Task: estimate the ML-r²SCAN+rVV10 with HSE06 band edges result for magnesium cyanamide (01-12)/silver indium telluride (001).
Answer: conduction band discontinuity ΔE_c (positive if higher in MgCN2) 3.4 eV

Q: What does ML-r²SCAN+rVV10 with HSE06 band edges give for strontium fluoride (110)/AgScO2(01-12)?
A: The conduction band discontinuity ΔE_c (positive if higher in SrF2) is 1.7 eV.